Surrogate-model predictions

monoclinic hafnium dioxide (P21/c), Ti at the Hf position adjacent to Nb at the Hf position
functional: ML-HSE06
remark: shallow levels aren't counted
transition level ε(-1/0) measured down from the CBM: 1.69 eV

wurtzite gallium(III) nitride (P63mc), vacant Ga site adjacent to In at the Ga position
functional: surrogate HSE06
remark: shallow levels aren't counted
transition level ε(0/+1) measured from the VBM: 0.69 eV

4H-silicon carbide (P63mc), Va_{Si}-mediated Ta_{Si} diffusion, 1- charge state
functional: ML-r2SCAN
migration barrier: 4.16 eV

diamond cubic silicon (Fd-3m), Zn at a substitutional site adjacent to Li at a substitutional site
functional: surrogate HSE06
E_bind for Li_{Si}⁺¹ + Zn_{Si}⁰ ⇌ (Li_{Si}–Zn_{Si})⁺¹ (> 0 is attractive): 1.85 eV

HfZrO4 (HZO) (Pc), Sr at the Hf position adjacent to Re at the Hf position, ordered alloy phase
functional: ML-predicted HSE06
E_bind for Re_{Hf}⁻³ + Sr_{Hf}⁻² ⇌ (Re_{Hf}–Sr_{Hf})⁻⁵ (> 0 is attractive): -0.62 eV

alpha-quartz silicon dioxide, interstitial N adjacent to Cd at the Si position
functional: estimated HSE06
E_bind for neutral defects (> 0 is attractive): 3.92 eV